ML-r2SCAN gives MoW2Ta (space group C2/m, No. 12) an estimated bandgap energy of 0.0 eV.
ML-r²SCAN+rVV10 with HSE06 band edges gives Pn-3m SiC2N4(110) on Fd-3m Si(111) a valence band offset (SiC2N4 relative to Si) of -2.0 eV.
ML-r2SCAN gives GaP(001) with an YGa2 overlayer an interface energy of 0.3 J/m2.
ML-r2SCAN gives PuY3O7 (space group I-42m, No. 121) a hole eff. mass of 5 m_0.
ML-PBEsol predicts that TaZr5C6 (space group P-3m1, No. 164) has an intrinsic resistivity at 300 K of 16 μΩ-cm.
ML-r²SCAN with HSE06 band edges gives H-terminated diamond(110) with a Sc3RuC4 overlayer (remark: this method failed a lab check) a Schottky barrier to the conduction band of 4.8 eV.
ML-HSE06 + SOC predicts that the InxAl1−xAs (x = 0.4375)/In0.1875Al0.8125As0.6875Sb0.3125 interface, coherently strained to (001)-oriented InP (remark: this method failed a lab check) has a conduction band offset (In0.1875Al0.8125As0.6875Sb0.3125 relative to In0.4375Al0.5625As) of 0.4 eV.
ML-RPBE gives a (010)-oriented AuRhCeSi surface (space group Cmcm, No. 63) a RPBE-calculated adsorption energy E_ads for CO of -0.9 eV.
ML-r²SCAN+rVV10 gives amorphous Sn72As14Al14 oxide (remark: a learned potential made the glass) a Young's modulus (Y) of 123 GPa.
ML-r2SCAN gives non-crystalline zirconium silicon lutetium oxide (Si/(Zr+Si+Lu) = 0.23, Lu/(Zr+Si+Lu) = 0.09) (remark: a learned potential made the glass) a static k value of 17.
ML-r²SCAN+rVV10 predicts that a (010)-oriented Au3AlBr20O56 surface (space group P-1, No. 2) has a γ_surf of 0.2 J/m2.
ML-r2SCAN gives Pt2Ni5Co4Fe13 (space group P-6m2, No. 187) a free-carrier plasma frequency of 5.2 eV.
ML-r²SCAN+rVV10 predicts that Fm-3m Th(111) deposited on R-3m RbDyS2(0001) (remark: this method failed a lab check) has a separation work of 0.2 J/m2.
ML-r2SCAN gives AuCoV6 (space group Pm-3, No. 200) an E_form of -0.1 eV per atom.
ML-r²SCAN with HSE06 band edges gives an interstitial H atom in Lu3Ga5O12 garnet (in the growth that favours it most) (remark: further charges may be stable) an energy of defect formation with the Fermi level at the gap centre of 0.7 eV.
ML-HSE06 on a learned potential's paths gives N migration by the vacancy mechanism in ScN (space group Fm-3m) (charge: -3, path: the easiest) a migration energy ΔEm of 3.3 eV.